Machine-learning estimates, not calculations

Task: estimate the estimated DFT-HSE06 result for the Mg–P complex (Mg_{Si}–P_{Si}) in O₄SiZr in I4₁/amd, #141 (remark: shallow levels aren't counted).
Answer: transition level above valence band (+1/0) 1.23 eV

Task: estimate the ML-DFT-HSE06 result for Agᵢ diffusion in tetragonal O₂Zr (q = +2).
Answer: migration barrier 1.9 eV

Task: estimate the estimated DFT-HSE06 result for Ag on C's site next to P on Si's site in 4H-SiC in P63mc.
Answer: binding energy (positive if they attract) (between neutral defects) 3.33 eV

Task: estimate the ML-predicted DFT-HSE06 result for the S–vacancy complex (S_{N}–Vac_{Ga}) in GaN.
Answer: binding energy (positive if they attract) (S_N(+1) + v_Ga(-1) → S_N–v_Ga(0)) 2.24 eV